crystal & symmetry & system & functional & remark & result \\
\hline
Co2ZrO4 & No. 105 & - & ML-r²SCAN+U & - & bulk modulus 172 GPa \\
CoW3 & No. 123 & - & ML-DFT (r2SCAN) & - & predicted band gap 0.00 eV \\
amorphous Si77Y12Mo11 oxynitride with 55% N & - & - & ML-r²SCAN+rVV10 & a learned potential made the glass & density 3.51 g/cm³ \\
(001)-oriented Al4SrSb2O12 surface & No. 87 & from the bulk band edges & ML-hybrid DFT (HSE06) & - & ionization energy 7.28 eV \\